Estimated by a model fitted to DFT

wurtzite zinc monoxide, O–Zn defect pair (O_Zn–Znᵢ)
functional: surrogate HSE
complex binding energy (energy released on pairing) for O_Zn[-] + Znᵢ[2+] → (O_Zn-Znᵢ)[+]: 3.4 eV

diamond-cubic Ge in Fd-3m, Mg on Ge's site next to interstitial H
functional: ML-HSE
complex binding energy (energy released on pairing) for neutral pair from neutral constituents: 1.77 eV

periclase (magnesium monoxide), vacancy–K defect pair (V_O–Kᵢ)
functional: estimated HSE
complex binding energy (energy released on pairing) for V_O[2+] + Kᵢ[+] → (V_O-Kᵢ)[3+]: -0.62 eV

beta-trisilicon tetranitride in No. 176, C–C defect pair (C_Si–C_Si)
functional: ML-predicted HSE
complex binding energy (energy released on pairing) for C_Si[2-] + C_Si[0] → (C_Si-C_Si)[2-]: 1.55 eV

monoclinic indium gallium zinc oxide in No. 10, W–W defect pair (W_Ga–W_In), ordered alloy
functional: ML-predicted HSE
complex binding energy (energy released on pairing) for W_Ga[2+] + W_In[2+] → (W_Ga-W_In)[4+]: -0.87 eV

diamond cubic Si in Fd-3m, Co on Si's site next to N on Si's site
functional: ML-predicted HSE
complex binding energy (energy released on pairing) for p-type limit, E_F = E_v: 0.88 eV

HfO2 in Pca21, La on Hf's site next to interstitial Cr
functional: ML-estimated HSE
complex binding energy (energy released on pairing) for La_Hf[-] + Crᵢ[2-] → (La_Hf-Crᵢ)[3-]: 0.2 eV

wurtzite AlN in P63mc, In on Al's site next to La on Al's site
functional: ML-HSE
complex binding energy (energy released on pairing) for neutral pair from neutral constituents: -0.07 eV

sphalerite (zinc(II) sulfide), Be–F defect pair (Beᵢ–Fᵢ)
functional: estimated HSE
complex binding energy (energy released on pairing) for n-type limit, E_F = E_c: 0.36 eV

zinc-blende GaAs in F-43m, Te on As's site next to interstitial Co
functional: surrogate HSE
complex binding energy (energy released on pairing) for E_F = E_v + E_g/2: -0.36 eV

hexagonal La2O3 in P-3m1, Ga on La's site next to a vacancy of O
functional: estimated HSE
complex binding energy (energy released on pairing) for neutral pair from neutral constituents: 0.74 eV

bixbyite indium sesquioxide, Ca–vacancy defect pair (Ca_In–V_O)
functional: estimated HSE
complex binding energy (energy released on pairing) for Ca_In[0] + V_O[2+] → (Ca_In-V_O)[2+]: 0.47 eV

β-gallia, Ga–Ga defect pair (Gaᵢ–Gaᵢ)
functional: ML-predicted HSE
complex binding energy (energy released on pairing) for Gaᵢ[3+] + Gaᵢ[3+] → (Gaᵢ-Gaᵢ)[6+]: -2.08 eV

theta-aluminium oxide, C–Na defect pair (C_O–Naᵢ)
functional: ML-predicted HSE
complex binding energy (energy released on pairing) for C_O[0] + Naᵢ[+] → (C_O-Naᵢ)[+]: 0.2 eV

cubic scandium(III) oxide in No. 206, Cu–H defect pair (Cu_Sc–Hᵢ)
functional: ML-estimated HSE
complex binding energy (energy released on pairing) for neutral pair from neutral constituents: 4.72 eV

cubic BAs in F-43m, Lu on B's site next to interstitial F
functional: ML-predicted HSE
complex binding energy (energy released on pairing) for neutral pair from neutral constituents: 0.83 eV